Estimated by a model fitted to DFT

ML-HSE06 gives a defect pair of I on the Te site and I on the Te site (ITe–ITe) in sphalerite-type cadmium(II) telluride an E$_b$ (neutral defects, isolated defects minus complex) of -0.21 eV.